Output of a DFT surrogate for real and hypothetical materials (not simulated directly).

orthorhombic Fe2KP5O16 (space group Cmcm, #63) was studied in ML-r2SCAN+U, where its slope of ln(magnetic moment) vs. ln(volume) equals -0.02.
Within ML-r2SCAN meta-GGA, Ba13Ca2Ta7Ti14Mo7 (space group P21/m) is found to have a slope of ln(magnetic moment) vs. ln(volume) of 1.88.
VCr3 (space group Fm-3m) was studied in ML-r2SCAN meta-GGA, where its slope of ln(magnetic moment) vs. ln(volume) equals 2.40.
Within ML-r2SCAN meta-GGA, orthorhombic Mn4GeSb3 (space group Ibca, #73) is found to have a slope of ln(magnetic moment) vs. ln(volume) of 0.66.
Within ML-r2SCAN+U, triclinic Mn3Ge2Mo2O13 (space group P-1, #2) is found to have a slope of ln(magnetic moment) vs. ln(volume) of 0.09.
Within ML-r2SCAN+U, monoclinic MnF3 (space group P2_1/c, #14) is found to have a slope of ln(magnetic moment) vs. ln(volume) of 0.02.
monoclinic Ag2IrSc3Y3 (space group Cm, #8) was studied in ML-r2SCAN meta-GGA, where its slope of ln(magnetic moment) vs. ln(volume) equals 0.76.
tetragonal Al8CoZn3O16 (space group P-4m2, #115) was studied in ML-r2SCAN+U, where its slope of ln(magnetic moment) vs. ln(volume) equals 0.02.
Within ML-r2SCAN meta-GGA, tetragonal GaZn2Co2 (space group P4/mbm, #127) is found to have a slope of ln(magnetic moment) vs. ln(volume) of 1.50.
CaCu2(BO3)2 (space group I4/mcm) was studied in ML-r2SCAN meta-GGA, where its slope of ln(magnetic moment) vs. ln(volume) equals 0.02.
Within ML-r2SCAN+U, monoclinic VMgCaO5 (space group C2/c, #15) is found to have a slope of ln(magnetic moment) vs. ln(volume) of 0.17.
cubic Cu22ScMg6Y3Sr (space group P-43m, #215) was studied in ML-r2SCAN meta-GGA, where its slope of ln(magnetic moment) vs. ln(volume) equals 0.89.
salesite CuIO4H was studied in ML-r2SCAN+rVV10, where its slope of ln(magnetic moment) vs. ln(volume) equals 0.03.
Within ML-r2SCAN meta-GGA, Hf4Ti4Fe4AgRu3 (space group P-4m2) is found to have a slope of ln(magnetic moment) vs. ln(volume) of 4.55.
Within ML-r2SCAN meta-GGA, tetragonal Tm2Sc4Ge9Ir3 (space group I-42m, #121) (remark: 4f moments left out) is found to have a slope of ln(magnetic moment) vs. ln(volume) of 1.85.
triclinic V2FeSbH13C7O12 (space group P-1, #2) was studied in ML-r2SCAN+U+rVV10, where its slope of ln(magnetic moment) vs. ln(volume) equals 0.00.